Estimated by a model fitted to DFT

compound; symmetry; case; method; remark; result
BAs; F-43m; Si on interstitial sites carrying total charge +1, zinc-blende; ML-predicted r2SCAN; -; migration barrier 1.43 eV
hexagonal La2O3; -; complex of Zn on the La site and an extra, interstitial Cu atom; ML-estimated HSE06; -; binding energy evaluated at mid-gap 0.89 eV
In0.5Ga0.5As, with In and Ga in alternate (001) planes (the real alloy is mostly random); -; Ge substituting for Ga beside a Cd atom occupying an In site; ML-estimated HSE06; -; Fermi-level-dependent binding energy at the conduction band's bottom 0.27 eV
zinc-blende InP; -; titanium at an indium site beside beryllium replacing an indium atom; ML-HSE06; -; neutral-state association energy 1.29 eV
wurtzite GaN; -; Mg on the Ga site paired with Si on the N site; ML-HSE06; shallow levels aren't counted; E_C − ε(+5/+4) 2.8 eV
polar orthorhombic HfO2; -; La_Hf-O_i complex; estimated HSE06; -; charge-conserving binding energy for La_Hf(0) + O_i(+2) → La_Hf–O_i(+2) 0.88 eV
silicon; -; As_Si-Na_i complex; ML-predicted HSE06; -; pair binding energy for a Fermi level at the conduction band's bottom 0.09 eV
quartz-type GeO2; -; Mg_Ge substitutional defect and one Cl atom in an interstitial position side by side; ML-predicted HSE06; shallow levels aren't counted; distance of the -1/-3 level below the conduction band 0.32 eV
Y3Al5O12; Ia-3d; migration of interstitial Cd, garnet, charge +2; ML-estimated HSE06; -; long-range migration barrier 0.67 eV
Sc2O3; -; diffusing Fe interstitials, q = +1, bixbyite; ML-predicted HSE06; -; activation energy for migration 1.02 eV
anatase (TiO2); -; 1NN complex of an extra O atom between lattice sites with Cu at an interstitial site; ML-predicted HSE06; -; fixed-charge binding energy for Cu_i(+2) + O_i(+2) → Cu_i–O_i(+4) -0.27 eV
wurtzite AlN; -; aluminum on the nitrogen site paired with arsenic in place of one nitrogen atom; estimated HSE06; -; binding energy (positive if they attract) (Al_N(+2) + As_N(0) → Al_N–As_N(+2)) 1.15 eV